Properties predicted by machine learning for materials that may not exist.

ML-r2SCAN meta-GGA run on CdZn7O8 (Cm) finished: electron effective mass m* = 0.182 m_0
ML-r2SCAN+U run on TiTlV4O12 (Fmm2) finished: electron effective mass m* = 5.3 m_0
ML-r2SCAN+U run on weberite-type Ag2NiInF7 finished: electron effective mass m* = 0.49 m_0
ML-r2SCAN+U run on Na3ZrO4 (P2/c) finished: electron effective mass m* = 9.6 m_0
ML-HSE06 with spin-orbit coupling where it matters, over all directions run on In4SnSe7 (Pc) finished: electron effective mass m* = 0.32 m_0
ML-r2SCAN+rVV10 run on CsHBrCl (I23) finished: electron effective mass m* = 0.42 m_0
ML-r2SCAN+U run on Tl2PuO4 (C2/m) finished: electron effective mass m* = 3.7 m_0
ML-r2SCAN+rVV10 run on C22H28MnIr6O10S2 (P-1) finished: electron effective mass m* = 6.1 m_0
ML-r2SCAN meta-GGA run on BaB2Se6 (Cmce) finished: electron effective mass m* = 1.34 m_0
ML-r2SCAN+rVV10 run on Sc2Te2Se (Imm2) finished: electron effective mass m* = 0.54 m_0
ML-r2SCAN+rVV10 run on C11H12Au5N2 (P1) finished: electron effective mass m* = 0.88 m_0
ML-r2SCAN+rVV10 run on Rb2CaCd2Te4 (C2/m) finished: electron effective mass m* = 0.29 m_0
ML-r2SCAN meta-GGA run on Al4Ge2Sb5PO20 (P3) finished: electron effective mass m* = 1.03 m_0
ML-r2SCAN meta-GGA run on CaP4O11 (P2_1/c) finished: electron effective mass m* = 0.58 m_0
ML-HSE06 with spin-orbit coupling where it matters, over all directions run on SmInO3 (Pnma) finished: electron effective mass m* = 0.39 m_0
ML-r2SCAN meta-GGA run on NH4CuF3 (P-1) finished: electron effective mass m* = 15.2 m_0